# Properties predicted by machine learning (not simulated directly)

When Br(Se) in Fe2Ga2U2Se9 in P61, no. 169 (defect formation energy minimized over growth conditions) is calculated with ML-r²SCAN+rVV10 with HSE06 band edges (remark: further charges may be stable), the E_form (EF at midgap) is 0.61 eV. When O(H) in La2AsHCl2 in Ibam, no. 72 is calculated with an ML model of the study of a defect (r²SCAN, against HSE06's band edges) (remark: further charges may be stable), the defect formation energy at mid-gap under the most favorable growth conditions is 0.54 eV. When terbium on the copper site in BaCuScTe2Se in Cmcm (under the most favorable growth conditions for the defect) is calculated with ML-r²SCAN+rVV10 with HSE06 band edges (remark: further charges may be stable), the E_form (EF at midgap) is 2.54 eV. When interstitial H in Li4TiOsO6 in C2 is calculated with an ML model of the study of a defect (r²SCAN, against HSE06's band edges) (remark: further charges may be stable), the defect formation energy at mid-gap under the most favorable growth conditions is 1.01 eV. When F on O's site in Mg3ZnO4 in Pm-3m (in the growth that favours it most) is calculated with ML-r²SCAN with HSE06 band edges (remark: further charges may be stable), the E_form (EF at midgap) is 0.48 eV. When V(As) in RhSbAs in P21/c, no. 14 (defect formation energy minimized over growth conditions) is calculated with ML-r²SCAN with HSE06 band edges (remark: further charges may be stable), the E_form (EF at midgap) is 2.05 eV. We ran ML-r²SCAN with HSE06 band edges on N(O) in BaGeO3 in C2221, no. 20 (defect formation energy minimized over growth conditions) (remark: further charges may be stable) and found that its E_form (EF at midgap) is 2.50 eV. When F(i) in ordered Hf0.25Zr0.75O2 in I-42m, no. 121 is calculated with an ML model of the study of a defect (r²SCAN, against HSE06's band edges) (remark: further charges may be stable), the defect formation energy at mid-gap under the most favorable growth conditions is 1.09 eV. We ran ML-r²SCAN with HSE06 band edges on V(O) in SnCo2Ti10O24 in P21/m, no. 11 (defect formation energy minimized over growth conditions) (remark: further charges may be stable) and found that its E_form (EF at midgap) is 0.85 eV. When Co(i) in Cu3Sm3Sb4 in I-43d, no. 220 is calculated with an ML model of the study of a defect (r²SCAN, against HSE06's band edges) (remark: further charges may be stable), the defect formation energy at mid-gap under the most favorable growth conditions is 2.36 eV. When H(i) in YBa2SbO6 in Fm-3m, no. 225 is calculated with an ML model of the study of a defect (r²SCAN, against HSE06's band edges) (remark: further charges may be stable), the defect formation energy at mid-gap under the most favorable growth conditions is 1.50 eV. When F(O) in BeZn3O4 in Pmn21, no. 31 (defect formation energy minimized over growth conditions) is calculated with ML-r²SCAN with HSE06 band edges (remark: further charges may be stable), the E_form (EF at midgap) is -0.38 eV.